Surrogate-model predictions

ML-estimated r2SCAN+rVV10 gives the V₃B₂(100) [P4/mbm]/Cu(111) [Fm3̄m] interface an interface separation energy of 4.1 J m-2.
ML-estimated r2SCAN+rVV10 gives the TaC(100) [Fm3̄m]/CaH₂(100) [Pnma] interface (remark: this method failed a lab check: work of separation) an interface separation energy of 1.7 J m-2.
ML-estimated r2SCAN+rVV10 predicts that Cmcm ScSi(010) on P63/m Nb3S4(10-10) has an interface separation energy of 1.6 J m-2.
ML-estimated r2SCAN+rVV10 gives the Mg(0001) [P6₃/mmc]/YSi₂(101̄1) [P6/mmm] interface an interface separation energy of 1.4 J m-2.
ML-estimated r2SCAN+rVV10 gives the FePt(100) [P4/mmm]/Nb₂O₅(100) [C2/c] interface (remark: this method failed a lab check: work of separation) an interface separation energy of 1.7 J m-2.
ML-estimated r2SCAN+rVV10 predicts that the YPd₃(100) [Pm3̄m]/LiZnP(110) [F4̄3m] interface (remark: this method failed a lab check: work of separation) has an interface separation energy of 2.2 J m-2.
ML-estimated r2SCAN+rVV10 gives the Bi₂Ru₂O₇(111) [Fd3̄m]/PtSe₂(0001) [P3̄m1] interface an interface separation energy of 0.9 J m-2.
ML-estimated r2SCAN+rVV10 gives the V₃Si(100) [Pm3̄n]/Pt₃Si(101̄) [C2/m] interface an interface separation energy of 4.6 J m-2.
ML-estimated r2SCAN+rVV10 gives C2/m Ni3Sn4(001) on I4/mcm Hf2Si(001) an interface separation energy of 3.8 J m-2.
ML-estimated r2SCAN+rVV10 predicts that the Ti₅Al₂C₃(0001) [R3̄m]/HfTe₅(010) [Cmcm] interface has an interface separation energy of 2.3 J m-2.
ML-estimated r2SCAN+rVV10 gives the ScAs(100) [Fm3̄m]/BaNbO₃(100) [Pm3̄m] interface an interface separation energy of 1.2 J m-2.
ML-estimated r2SCAN+rVV10 predicts that Pm-3m MgAg(110) on P6/mmm MgB2(10-11) has an interface separation energy of 1.8 J m-2.
ML-estimated r2SCAN+rVV10 gives the NbC(100) [Fm3̄m]/CdTe(110) [F4̄3m] interface (remark: this method failed a lab check: work of separation) an interface separation energy of 0.7 J m-2.
ML-estimated r2SCAN+rVV10 predicts that the Os(0001) [P6₃/mmc]/Co(111) [Fm3̄m] interface has an interface separation energy of 5.1 J m-2.
ML-estimated r2SCAN+rVV10 gives the LaB₆(111) [Pm3̄m]/Ni(111) [Fm3̄m] interface an interface separation energy of 3 J m-2.
ML-estimated r2SCAN+rVV10 gives the V₃B₂(100) [P4/mbm]/InSe(0001) [P6₃/mmc] interface (remark: this method failed a lab check: work of separation) an interface separation energy of 1.9 J m-2.
ML-estimated r2SCAN+rVV10 gives P63/mmc Ru(0001) on P212121 BeO2H2(101) (remark: this method failed a lab check: work of separation) an interface separation energy of 0.6 J m-2.
ML-estimated r2SCAN+rVV10 gives the NdS(100) [Fm3̄m]/YGe(111) [Cmcm] interface an interface separation energy of 1.1 J m-2.
ML-estimated r2SCAN+rVV10 predicts that Pm-3n W(100) on Pm-3n Mo3Si(100) has an interface separation energy of 6.5 J m-2.
ML-estimated r2SCAN+rVV10 predicts that the MoO₂(101) [P4₂/mnm]/AgInSe₂(101) [I4̄2d] interface (remark: this method failed a lab check: work of separation) has an interface separation energy of 1 J m-2.
ML-estimated r2SCAN+rVV10 gives the V(100) [Im3̄m]/Rh₂O₃(100) [Pbcn] interface (remark: this method failed a lab check: work of separation) an interface separation energy of 4.6 J m-2.
ML-estimated r2SCAN+rVV10 predicts that the NiSb₂(101) [Pnnm]/Rh(111) [Fm3̄m] interface has an interface separation energy of 2.8 J m-2.
ML-estimated r2SCAN+rVV10 gives the ZrIr₃(100) [Pm3̄m]/GaSb(100) [F4̄3m] interface (remark: this method failed a lab check: work of separation) an interface separation energy of 3.3 J m-2.
ML-estimated r2SCAN+rVV10 gives the PtSb(101̄1) [P6₃/mmc]/ScNi₂(110) [Fd3̄m] interface an interface separation energy of 3.4 J m-2.
ML-estimated r2SCAN+rVV10 predicts that the Y₄C₅(100) [Pbam]/GaSb(110) [F4̄3m] interface (remark: this method failed a lab check: work of separation) has an interface separation energy of 1.1 J m-2.
ML-estimated r2SCAN+rVV10 predicts that the CoSi₂(110) (fluorite type)–Pd(111) interface (remark: this method has passed no lab check, and failed one on pairs that react) has a work of interfacial separation per unit area of 4.2 J m-2.
ML-estimated r2SCAN+rVV10 gives the Sn(100) [I4₁/amd]/PrHg(110) [Pm3̄m] interface an interface separation energy of 1.6 J m-2.
ML-estimated r2SCAN+rVV10 gives the Bi₂GeTe₄(0001) [R3̄m]/CaWO₄(001) [I4₁/a] interface an interface separation energy of 0.3 J m-2.
ML-estimated r2SCAN+rVV10 gives the Sr₂Nb₂O₇(010) [Cmc2₁]/KSmS₂(101̄4) [R3̄m] interface an interface separation energy of 0.8 J m-2.
ML-estimated r2SCAN+rVV10 gives the Ni₃Se₂(101̄1) [R32]/Y₂C₃(110) [I4̄3d] interface an interface separation energy of 1.9 J m-2.
ML-estimated r2SCAN+rVV10 gives the RuGe(100) [P2₁3]/OsSi(100) [P2₁3] interface an interface separation energy of 4.9 J m-2.
ML-estimated r2SCAN+rVV10 predicts that the ZnSiO₃(100) [C2/c]/LaAlO₃(0001) [R3̄c] interface has an interface separation energy of 1.7 J m-2.